Surrogate-model predictions

Calculations on a V (110)/Y$_{2}$SiO$_{5}$ (001) stack with surrogate r2SCAN+rVV10 (remark: this method failed a lab check: a work of adhesion's change between two substrates) yield a work of separation of 1.5 J/m².

Calculations on P6$_{3}$/mmc Tc (10$\bar{1}$1)/R$\bar{3}$m RbTbSe$_{2}$ (10$\bar{1}$1) with surrogate r2SCAN+rVV10 (remark: this method failed a lab check: work of separation) yield a work of separation of 1.3 J/m².

With surrogate r2SCAN+rVV10, we obtain for Fd$\bar{3}$m LiZn (100)/P2$_{1}$3 CoSi (110) a work of separation of 2.3 J/m².

With surrogate r2SCAN+rVV10, we obtain for Cmcm YSi (010)/Pm$\bar{3}$m ZrRu (110) a work of separation of 2.3 J/m².

Calculations on Im-3m Fe(110) on I4/mcm V5Si3(110) with surrogate r2SCAN+rVV10 yield a work of separation of 5.3 J/m².

Calculations on Pm$\bar{3}$m HoRh (110)/I4/mcm W$_{5}$Si$_{3}$ (110) with surrogate r2SCAN+rVV10 yield a work of separation of 3.6 J/m².

With surrogate r2SCAN+rVV10, we obtain for P6$_{3}$/mmc Tm (10$\bar{1}$1)/Pm$\bar{3}$m YbHg (110) a work of separation of 2.2 J/m².

With surrogate r2SCAN+rVV10, we obtain for F$\bar{4}$3m TiCoSb (110)/Immm Sr$_{2}$PdO$_{3}$ (001) a work of separation of 1.3 J/m².

Calculations on P6$_{3}$/mmc Zr (0001)/R32 Ni$_{3}$S$_{2}$ (10$\bar{1}$1) with surrogate r2SCAN+rVV10 yield a work of separation of 3.6 J/m².

Calculations on P6$_{2}$22 NbGe$_{2}$ (10$\bar{1}$0)/P4/mbm Mo$_{3}$B$_{2}$ (201) with surrogate r2SCAN+rVV10 yield a work of separation of 3.5 J/m².

Calculations on Cmcm YGe(001) on Fm-3m Ni(111) with surrogate r2SCAN+rVV10 yield a work of separation of 2.9 J/m².

With surrogate r2SCAN+rVV10, we obtain for Pm$\bar{3}$m YbHg (110)/P2$_{1}$2$_{1}$2 Pd$_{7}$Se$_{4}$ (010) a work of separation of 2.9 J/m².